Estimated by a model fitted to DFT

formula, functional, remark, work of separation [J/m²]
P6/mmm LaZn5(0001) on R-3m SrSn2As2(0001), estimated r2SCAN+rVV10, -, 1.05
MoP(101̄1)/CaCO₃(0001), estimated r2SCAN+rVV10, this method failed a lab check: work of separation, 0.86
P4/nmm InBi(001) on Fm-3m Ir(111), estimated r2SCAN+rVV10, -, 2.31
Cmcm CrB(010) on Pm-3m HfIr3(100), estimated r2SCAN+rVV10, -, 5.52
RuO₂(110)/AuI(001), estimated r2SCAN+rVV10, this method failed a lab check: work of separation, 0.39
Al(001) on SrO(001) (rock salt structure), estimated r2SCAN+rVV10, this method failed a lab check: a work of adhesion's change between two substrates, 0.98
TiIr₃(100)/NbIr₃(110), estimated r2SCAN+rVV10, -, 5.54
Cd(101̄0)/Ti₃O(101̄0), estimated r2SCAN+rVV10, -, 2.44
Pb(111) on Li₃PO₄(110) (lithiophosphate structure), estimated r2SCAN+rVV10, this method failed a lab check: a work of adhesion's change between two substrates, 0.32
TmMg(100)/Zr₅Te₄(110), estimated r2SCAN+rVV10, -, 1.74
NbP(001)/Pd₃Te₂(010), estimated r2SCAN+rVV10, -, 3.24
Cmcm ZrSi(111) on P4/nmm LaOBr(001), estimated r2SCAN+rVV10, this method failed a lab check: work of separation, 0.47
MgPd(110)/CaGe₂O₅(010), estimated r2SCAN+rVV10, this method failed a lab check: work of separation, 0.92
TaSb₂(101̄)/ThN(100), estimated r2SCAN+rVV10, -, 1.68
Ca₄Sb₂O(001)/Ag₃PS₄(100), estimated r2SCAN+rVV10, -, 0.84
Fm-3m ThGe(100) on Pm-3m BaNbO3(110), estimated r2SCAN+rVV10, -, 1.72
Ir(111) on Hf-terminated HfB₂(0001) (aluminium diboride structure), estimated r2SCAN+rVV10, "this method has passed no lab check, and failed one on pairs that react", 6.21
P6/mmm SrPd5(10-10) on Fd-3m ZrMo2(100), estimated r2SCAN+rVV10, -, 4.82
Bi(0001) on C(110) (diamond structure), estimated r2SCAN+rVV10, this method failed its lab check, 1.95
Zr(0001) on C(110) (diamond structure), estimated r2SCAN+rVV10, this method failed its lab check, 5.66
P3121 IrGe4(10-10) on I4/mcm Ta2Ni(101), estimated r2SCAN+rVV10, -, 4.28
I4/mmm TiGa3(112) on Pm-3m NbRh3(100), estimated r2SCAN+rVV10, -, 4.21
F-43m ZnS(110) on R-3c PrAlO3(11-20), estimated r2SCAN+rVV10, -, 1.21
Sb(0001) on CaTiO3(001) (orthorhombic perovskite structure), estimated r2SCAN+rVV10, this method failed a lab check: a work of adhesion's change between two substrates, 0.34
NbGa₃(001)/hexagonal GaN(112̄0), estimated r2SCAN+rVV10, this method failed a lab check: work of separation, 2.34
P6/mmm SrPd5(0001) on Fm-3m Rh(111), estimated r2SCAN+rVV10, -, 3.97
K(110) on PtCoO₂(112̄0) (delafossite structure), estimated r2SCAN+rVV10, "this method has passed no lab check, and failed one on pairs that react", 1.28
YB₄(100)/NbSi₂(0001), estimated r2SCAN+rVV10, -, 2.63
Pd₂Si(0001)/TmIn₃(110), estimated r2SCAN+rVV10, -, 2.45
TiO(201)/NaInSe₂(101̄4), estimated r2SCAN+rVV10, this method failed a lab check: work of separation, 2.05
Cr(110) on HfO2(210) (polar orthorhombic hafnia structure), estimated r2SCAN+rVV10, this method failed a lab check: a work of adhesion's change between two substrates, 1.74
Mg₃NF₃(100)/rhombohedral CuAlO₂(011̄2), estimated r2SCAN+rVV10, -, 1.44